These calculated values have been blurred a little, so none is exact.

Evaluating the CBO (second layer relative to the first layer) for the Ga<sub>0.375</sub>Al<sub>0.625</sub>N/GaN heterojunction, coherently strained to (10−10)-oriented GaN with approximate HSE06 + SOC gives about -0.89 eV.
Entry for the GaSb/Al<sub>0.75</sub>In<sub>0.25</sub>Sb heterojunction, coherently strained to (001)-oriented In<sub>0.25</sub>Al<sub>0.75</sub>Sb: approximate HSE06 + SOC CBO (second layer relative to the first layer) = about 1.04 eV.
This section concerns the Hg<sub>0.0625</sub>Mg<sub>0.9375</sub>S<sub>0.75</sub>Se<sub>0.25</sub>/Zn<sub>0.25</sub>Mg<sub>0.75</sub>S<sub>0.8125</sub>Se<sub>0.1875</sub> heterojunction, coherently strained to (110)-oriented GaAs, whose CBO (second layer relative to the first layer) in approximate HSE06 + SOC is about 0.12 eV.
The approximate HSE06 + SOC prediction for the CBO (second layer relative to the first layer) of the Ge<sub>0.5</sub>Si<sub>0.5</sub>/Si<sub>0.8125</sub>Ge<sub>0.15625</sub>Sn<sub>0.03125</sub> heterojunction, coherently strained to (110)-oriented Si<sub>0.5</sub>Ge<sub>0.5</sub> is -0.05 eV.
Applied to Si0.53125Ge0.46875/Si on Si0.75Ge0.25(110), approximate HSE06 + SOC gives the CBO (second layer relative to the first layer) as about -0.2 eV.
At the approximate HSE06 + SOC level, the CBO (second layer relative to the first layer) for the Si/Ge<sub>0.34375</sub>Si<sub>0.65625</sub> heterojunction, coherently strained to (110)-oriented Si<sub>0.65625</sub>Ge<sub>0.34375</sub> is about 0.15 eV.
Next is the SrTiO<sub>3</sub>/Ca<sub>0.5</sub>Pb<sub>0.5</sub>Sn<sub>0.5</sub>Ti<sub>0.5</sub>O<sub>3</sub> heterojunction, coherently strained to (001)-oriented Ca<sub>0.5</sub>Pb<sub>0.5</sub>Sn<sub>0.5</sub>Ti<sub>0.5</sub>O<sub>3</sub> (remark: this method failed a lab check: barrier for electrons), where approximate dielectric-dependent hybrid + SOC puts the CBO (second layer relative to the first layer) at about 0.9 eV.
Property: CBO (second layer relative to the first layer); system: AlAs0.1875P0.8125/GaAs0.625P0.375 on GaP(110); approximate HSE06 + SOC value: about 0.3 eV.
Question: For Sr0.5Ca0.5Hf0.75Sn0.25O3/SrSnO3 on AgTa0.5Nb0.5O3(001) (remark: this method failed a lab check: barrier for electrons), what is the CBO (second layer relative to the first layer) in approximate dielectric-dependent hybrid + SOC? Answer: -2.26 eV.
Within the approximate HSE06 + SOC approximation, the CBO (second layer relative to the first layer) for the In<sub>0.0625</sub>Ga<sub>0.9375</sub>P<sub>0.375</sub>Sb<sub>0.625</sub>/InP heterojunction, coherently strained to (001)-oriented InP takes the value about -0.3 eV.
The predicted CBO (second layer relative to the first layer) for the InP/Cd<sub>0.1875</sub>Mg<sub>0.8125</sub>S<sub>0.125</sub>Se<sub>0.875</sub> heterojunction, coherently strained to (110)-oriented InP (remark: this method failed a lab check: barrier for electrons), using approximate HSE06 + SOC, is 0.4 eV.
The approximate HSE06 + SOC CBO (second layer relative to the first layer) for the InP<sub>0.75</sub>As<sub>0.25</sub>/Ga<sub>0.5625</sub>In<sub>0.4375</sub>As heterojunction, coherently strained to (001)-oriented InP is about -0.16 eV.
For Zn0.125Mg0.875S0.875Te0.125/In0.4375Al0.5625As0.1875P0.8125 on Ge(110) (remark: this method failed a lab check: barrier for electrons), the CBO (second layer relative to the first layer) expected from approximate HSE06 + SOC is -0.1 eV.
When the Al<sub>0.3125</sub>Ga<sub>0.6875</sub>As<sub>0.4375</sub>P<sub>0.5625</sub>/GaP<sub>0.75</sub>As<sub>0.25</sub> heterojunction, coherently strained to (001)-oriented AlP is treated with approximate HSE06 + SOC, the CBO (second layer relative to the first layer) is about 0.10 eV.
Approximate HSE06 + SOC CBO (second layer relative to the first layer) for the Ge<sub>0.5625</sub>Si<sub>0.4375</sub>/Ge heterojunction, coherently strained to (001)-oriented Ge: about 0.31 eV.
What does approximate dielectric-dependent hybrid + SOC give for the CBO (second layer relative to the first layer) of the Pb<sub>0.5</sub>Sr<sub>0.5</sub>HfO<sub>3</sub>/KNbO<sub>3</sub> heterojunction, coherently strained to (001)-oriented Sr<sub>0.5</sub>Pb<sub>0.5</sub>HfO<sub>3</sub> (remark: this method failed a lab check: barrier for electrons)? about -2.02 eV.
